Estimates for ideal, clean interfaces

## P42/mnm TiO2(100) on top of P4/nmm BiOI(001)
ML-r²SCAN+rVV10 results
work of separation W_sep: 0.2 J/m²

## P4/nmm ZrS(001) on top of Pm-3m FeNi3(111)
ML-r²SCAN+rVV10 results
work of separation W_sep: 1.9 J/m²

## Fm-3m VN(100) on top of Pnnm CaCl2(110)
ML-r²SCAN+rVV10 results
remark: this method failed a lab check: work of separation
work of separation W_sep: 0.4 J/m²

## Fm-3m AgBr(100) on F-43m CdS(110)
ML-r²SCAN+rVV10 results
work of separation W_sep: 0.7 J/m²